Estimates for ideal, clean interfaces

Within surrogate r²SCAN+rVV10, rhombohedral Ti₈C₅(01-15)/MAX-phase Ti₂AlN(0001) is found to have an interfacial work of separation of 3.2 J/m^2.

rhombohedral LaCuO₃(01-12)/tetragonal tetrapalladium sulfide (100) was studied in surrogate r²SCAN+rVV10, where its interfacial work of separation equals 2.5 J/m^2.

Within surrogate r²SCAN+rVV10, orthorhombic molybdenum trioxide (100)/orthorhombic BaB₂Se₆(001) is found to have an interfacial work of separation of 0.3 J/m^2.

Within surrogate r²SCAN+rVV10, α-V₃S(110)/orthorhombic dimolybdenum carbide (010) is found to have an interfacial work of separation of 4.1 J/m^2.

Within surrogate r²SCAN+rVV10, Fm-3m SrF2(110) on Cmc21 K2S3(100) is found to have an interfacial work of separation of 0.3 J/m^2.

Within surrogate r²SCAN+rVV10, cubic praseodymium hexaboride (111)/cubic iron(II,III) oxide (111) is found to have an interfacial work of separation of 2.5 J/m^2.

rhombohedral TiNb₃O₆(10-11)/cubic tin telluride (110) was studied in surrogate r²SCAN+rVV10, where its interfacial work of separation equals 0.7 J/m^2.

iron(110) on a N-terminated ditantalum nitride (0001) substrate was studied in surrogate r²SCAN+rVV10 (remark: this method has passed no lab check, and failed one on pairs that react), where its interfacial work of separation equals 3.3 J/m^2.

L21 Co₂MnSn(111)/hexagonal cadmium selenide (10-10) was studied in surrogate r²SCAN+rVV10 (remark: this method failed a lab check: work of separation), where its interfacial work of separation equals 1.9 J/m^2.

Within surrogate r²SCAN+rVV10, Pnnm NiSb2(010) on I4/mcm Cr5B3(001) is found to have an interfacial work of separation of 3.3 J/m^2.

aluminum(001) on a tantalum(V) nitride (110) substrate was studied in surrogate r²SCAN+rVV10 (remark: this method failed its lab check), where its interfacial work of separation equals 1.4 J/m^2.

Within surrogate r²SCAN+rVV10, NaCl-type ThGe(100)/cuprite cuprous oxide (110) (remark: this method failed a lab check: work of separation) is found to have an interfacial work of separation of 2.4 J/m^2.

cubic scandium nitride (100)/hexagonal boron nitride (0001) was studied in surrogate r²SCAN+rVV10, where its interfacial work of separation equals 0.3 J/m^2.

P63/mmc Tm(0001) on Pnma Nb2C(201) was studied in surrogate r²SCAN+rVV10, where its interfacial work of separation equals 3.7 J/m^2.

Within surrogate r²SCAN+rVV10, CsCl-type TbZn(100)/L12 ThRh₃(111) is found to have an interfacial work of separation of 3.6 J/m^2.

Within surrogate r²SCAN+rVV10, tetragonal TiGa₃(101)/cubic sodium chloride (100) (remark: this method failed a lab check: work of separation) is found to have an interfacial work of separation of 0.3 J/m^2.

tin selenide (100) (Pnma)/rhombohedral thallium(I) oxide (0001) was studied in surrogate r²SCAN+rVV10, where its interfacial work of separation equals 0.4 J/m^2.

Within surrogate r²SCAN+rVV10, I4/mcm Cr5B3(001) on Fd-3m PrPt2(110) is found to have an interfacial work of separation of 4.2 J/m^2.

orthorhombic GeAsSe(001)/tetragonal potassium tetrachloroplatinate (001) was studied in surrogate r²SCAN+rVV10, where its interfacial work of separation equals 0.1 J/m^2.

tetragonal Nb₃B₂(100)/hexagonal cobalt(0001) was studied in surrogate r²SCAN+rVV10, where its interfacial work of separation equals 4.7 J/m^2.

Within surrogate r²SCAN+rVV10, cubic copper(I) iodide (110)/monoclinic tantalum pentoxide (100) is found to have an interfacial work of separation of 0.2 J/m^2.

β-Mn-type Mo₃Al₂C(100)/cubic Sc₃InN(100) was studied in surrogate r²SCAN+rVV10, where its interfacial work of separation equals 3.9 J/m^2.

Pm-3n Nb3Te(111) on P4/mmm NbIr(101) was studied in surrogate r²SCAN+rVV10, where its interfacial work of separation equals 3.9 J/m^2.

α-Al(100)/stannite Cu₂CdSnTe₄(001) was studied in surrogate r²SCAN+rVV10 (remark: this method failed a lab check: work of separation), where its interfacial work of separation equals 0.9 J/m^2.